Surrogate-model predictions

| formula | method | remark | work of separation [J/m²] |
|---|---|---|---|
| P63/mcm Ti5Si3(0001) on P63mc Ru7B3(0001) | ML-estimated r²SCAN+rVV10 | - | 5.32 |
| P42/mnm IrO2(110) on Fm-3m Co(110) | ML-estimated r²SCAN+rVV10 | - | 2.78 |
| PdCoO2(0001) (R-3m)/AlPO4(10-10) (P3121) | ML-estimated r²SCAN+rVV10 | this method failed a lab check: work of separation | 1.26 |
| NiO(100) (Fm-3m)/SrHfO3(010) (Pnma) | ML-estimated r²SCAN+rVV10 | - | 2.31 |
| RuAl(110) in contact with rutile-structured SnO2(101) | ML-estimated r²SCAN+rVV10 | this method failed a lab check: a work of adhesion's change between two substrates | 2.68 |
| Pt2Te3(0001) (R-3m)/Th3N4(01-15) (R-3m) | ML-estimated r²SCAN+rVV10 | this method failed a lab check: work of separation | 0.73 |
| Ga(010) in contact with Ti-terminated Mn5Si3-structured Ti5Si3(10−11) | ML-estimated r²SCAN+rVV10 | this method has passed no lab check, and failed one on pairs that react | 3.11 |
| Zr5Te6(10-10) (P-3m1)/Sr2PdO3(001) (Immm) | ML-estimated r²SCAN+rVV10 | this method failed a lab check: work of separation | 0.39 |
| Rh(110) (Fm-3m)/AlSb(110) (F-43m) | ML-estimated r²SCAN+rVV10 | this method failed a lab check: work of separation | 3.09 |
| F-43m InP(100) on R-3m CuInO2(11-20) | ML-estimated r²SCAN+rVV10 | - | 1.24 |
| MgAg(100) (Pm-3m)/Sb(0001) (R-3m) | ML-estimated r²SCAN+rVV10 | - | 0.87 |
| Cmcm NiB(010) on Fd-3m NdMg2(110) | ML-estimated r²SCAN+rVV10 | - | 2.71 |
| TaS2(0001) (P63/mmc)/LiPd(10-10) (P-6m2) | ML-estimated r²SCAN+rVV10 | - | 2.12 |
| Ta2C(0001) (P-3m1)/Cr3C2(101) (Pnma) | ML-estimated r²SCAN+rVV10 | - | 5.21 |
| ScGe(010) (Cmcm)/Ru5Si3(110) (Pbam) | ML-estimated r²SCAN+rVV10 | - | 3.91 |
| ScRh3(111) (Pm-3m)/SrPd2(111) (Fd-3m) | ML-estimated r²SCAN+rVV10 | - | 2.82 |
| In(101) (I4/mmm)/Ni3S2(21-31) (R32) | ML-estimated r²SCAN+rVV10 | - | 1.04 |
| Be(0001) in contact with tungsten carbide-structured MoC(10−10) | ML-estimated r²SCAN+rVV10 | this method has passed no lab check, and failed one on pairs that react | 4.48 |
| Po(100) (Pm-3m)/Hf2Ge(211) (I4/mcm) | ML-estimated r²SCAN+rVV10 | - | 1.75 |
| Ni3Si(111) (Pm-3m)/ScPt3(111) (Pm-3m) | ML-estimated r²SCAN+rVV10 | - | 3.86 |
| LaAlO3(11-20) (R-3c)/CaF2(110) (Fm-3m) | ML-estimated r²SCAN+rVV10 | - | 1.15 |
| Pm-3m TiTc(110) on Fm-3m HoTe(100) | ML-estimated r²SCAN+rVV10 | - | 2.26 |
| AlB2(0001) (P6/mmm)/SrP(10-10) (P-62m) | ML-estimated r²SCAN+rVV10 | this method failed a lab check: work of separation | 1.67 |
| P21/m MoTe2(001) on P4/mmm BaNb7O9(001) | ML-estimated r²SCAN+rVV10 | - | 0.81 |
| CuGaO2(01-12) (R-3m)/PbClF(001) (P4/nmm) | ML-estimated r²SCAN+rVV10 | - | 0.43 |
| Ag(001) in contact with berlinite-structured AlPO4(10−12) | ML-estimated r²SCAN+rVV10 | this method failed a lab check: a work of adhesion's change between two substrates | 0.35 |
| Mo2C(101) (Pbcn)/Ti3AlC(110) (Pm-3m) | ML-estimated r²SCAN+rVV10 | - | 5.42 |
| VB(010) (Cmcm)/Ba2Bi2O5(10-1) (P21/c) | ML-estimated r²SCAN+rVV10 | this method failed a lab check: work of separation | 2.3 |
| LiPb(10-11) (R-3m)/In(101) (I4/mmm) | ML-estimated r²SCAN+rVV10 | - | 0.98 |
| TiAl(101) (P4/mmm)/YCu5(10-10) (P6/mmm) | ML-estimated r²SCAN+rVV10 | - | 3 |
| Pm-3m TiIr3(110) on Cmcm ZrSi(010) | ML-estimated r²SCAN+rVV10 | - | 4.75 |
| NdHg(100) (Pm-3m)/Si3N4(10-10) (P31c) | ML-estimated r²SCAN+rVV10 | this method failed a lab check: work of separation | 3.21 |